Surrogate-model predictions

1. zinc-blende ZnS, one Ni atom in an interstitial position paired with Na substituting for Zn at nearest-neighbour distance: ML-HSE06 binding energy (positive if they attract) (Fermi level at the valence band's top) 1.25 eV
2. hexagonal La2O3 (P-3m1), 1NN complex of Sc substituting for La with a single Cr interstitial: ML-estimated HSE06 binding energy (positive if they attract) (Sc_La(0) + Cr_i(-1) → Sc_La–Cr_i(-1)) 0.57 eV
3. zincite (ZnO), first-neighbour pair formed by one Li atom in an interstitial position and one F atom in an interstitial position: estimated HSE06 binding energy (positive if they attract) (F_i(-1) + Li_i(+1) → F_i–Li_i(0)) 0.84 eV
4. θ-Al2O3, Na_i defect paired with N substituting for O at nearest-neighbour distance: ML-estimated HSE06 binding energy (positive if they attract) (N_O(-1) + Na_i(+1) → N_O–Na_i(0)) 0.84 eV